Machine-learning estimates, not calculations

crystal, symmetry, case, theory, result
CuAu-type InGaAs2, -, "In-site Mg adjacent to an In-site vacancy (Mg_In–V_In), atomically ordered alloy", estimated HSE06, binding energy Eb for (Mg_In-V_In)^{0} from Mg_In^{1-} + V_In^{0} + h⁺ (positive means attraction) 0.66 eV
tetragonal SrTiO3, I4/mcm, Na on Sr's site next to Ni on Sr's site, ML-HSE06, binding energy Eb for Fermi energy at the conduction band edge (positive means attraction) -0.13 eV